Surrogate-model predictions

{"formula": "monoclinic zirconium(IV) oxide", "case": "pair made of an Y substitutional on Zr and a N interstitial (Y_Zr–Nᵢ)", "xc": "ML-predicted hybrid DFT (HSE06)", "remark": "shallow levels aren't counted", "charge-state transition level (+1/0) referenced to the VBM [eV]": 2.19}
{"formula": "monoclinic hafnium(IV) oxide", "case": "pair made of a Br substitutional on O and a Sn substitutional on Hf (Br_O–Sn_Hf)", "xc": "estimated hybrid DFT (HSE06)", "remark": "shallow levels aren't counted", "charge-state transition level (+3/+1) referenced to the VBM [eV]": 0.68}